These calculated values have been blurred a little, so none is exact.

Here the [0 0 1] migration barrier for tin hopping between interstitial positions in zircon-type ZrSiO₄ (q = +4) (remark: In r2SCAN a form with the displaced host atom further from the guest, or the host further rearranged, lies up to 0.6 eV below the lowest compact form) is given by approximate DFT (r2SCAN) as about 0.8 eV.
With the approximate DFT (r2SCAN) functional, the dopant energy in bulk Ge relative to bulk Si₀.₂₅Ge₀.₇₅ for Sn_Ge or Sn_Si at the Ge/Si₀.₂₅Ge₀.₇₅(001) heterointerface (1.59×10¹⁴ cm⁻²) (remark: the alloy is an ordered stand-in) works out to -0.10 eV.
With the approximate r²SCAN+rVV10 with HSE06 band edges functional, the electron barrier from MoS₂ into WSTe for a WSTe/MoS₂ van der Waals heterostructure works out to about 0.82 eV.
System: an aluminum-on-silicon substitution paired with an aluminum-on-silicon substitution in hafnon (hafnium silicate); functional: approximate hybrid DFT (HSE06); (0/2-) level relative to the valence band maximum: 1.1 eV.
Evaluating the φBn for Fe₂B(001)/Ba₃SiO₅(001) (remark: this method failed a lab check: a barrier's change between two metals on one substrate) with approximate r²SCAN+rVV10 with HSE06 band edges gives 2.7 eV.
The value we adopt for the approximate HSE06+SOC ΔE_seg (bulk reference) of B for Si in plane 4 (site 1, with 4 Si as neighbours) at a contact of amorphous Ti0.50Si0.50 on Si, wide sample 1 is about -1.1 eV.
The table lists the approximate hybrid DFT (HSE06) (0/1-) level's depth below the conduction band minimum for a gallium-on-indium substitution paired with an interstitial fluorine atom in c-indium oxide (remark: Ga_In–F_i can rearrange into a lower defect) as about 1.27 eV.
The ΔE_seg per defect for a Σ3(112) grain boundary in Mo with O for its roomy atom, in a 2-fold cell, according to approximate r²SCAN (Ansatz, on a learned potential's structure, cutoff ev: 650, mesh ang: 48), is about -0.78 eV.
Property: binding energy of the complex (neutral defects, positive means attraction); system: a barium-on-hafnium substitution paired with a tantalum-on-hafnium substitution in monoclinic hafnium oxide (P2₁/c) (remark: the host may rearrange around Ba_Hf(0)); approximate hybrid DFT (HSE06) value: 3.6 eV.
In the case of a niobium-on-zirconium substitution paired with a vacant zirconium site in baddeleyite (zirconia) (remark: v_Zr can rearrange into a lower defect), the binding energy of the complex (Nb_Zr¹⁺ + Va_Zr⁴⁻ → (Nb_Zr-Va_Zr)³⁻, positive means attraction) from approximate hybrid DFT (HSE06) is 0.86 eV.
Q: What is the approximate DFT (r2SCAN) (3+/2+) level relative to the valence band maximum for a hafnium-on-indium substitution paired with a nitrogen-on-oxygen substitution in c-indium oxide (remark: Hf_In–N_O(+3) has rearranged away from the named sites)? A: 0.2 eV.
We consider the Al₀.₂₅Ga₀.₇₅As/GaAs(001) heterojunction with an interfacial S_As defect (1.56×10¹⁴ cm⁻²), for which the approximate hybrid DFT (HSE06) segregation energy from bulk GaAs is -0.05 eV.
Applied to tin hopping between interstitial positions in zircon-type ZrSiO₄ (q = 0), approximate hybrid DFT (HSE06) gives the [0 0 1] migration barrier as about 0.44 eV.
The entry for Pd migration by the vacancy mechanism in Mo (Im-3m, bcc, on Mo's site, paired with a vacancy of Mo) records the approximate DFT (r2SCAN) dopant–vacancy binding energy (positive for a bound pair) as about 0.5 eV.
Turning to a silicon-on-lanthanum substitution paired with a strontium-on-lanthanum substitution in hexagonal lanthanum oxide (remark: the host may rearrange around Si_La–Sr_La(+2)), the approximate PBE0 (2+/1+) level relative to the valence band maximum amounts to about 1.6 eV.
The table lists the approximate r²SCAN+rVV10 rigid work of separation for ZrN(100)/WSSe monolayer (Se side down) as 0.76 J/m².
When the InAs/GaSb(001) heterojunction with an interfacial N_Sb defect (0.66×10¹⁴ cm⁻²) is treated with approximate DFT (r2SCAN), the band offset shift (InAs − GaSb) is about 0.05 eV.
The approximate DFT (r2SCAN) prediction for the unrelaxed work of adhesion of the a-HfSiO₄/crystalline Mo₃ZrC₄ interface (remark: a learned potential made the glass) is about 0.88 J/m².
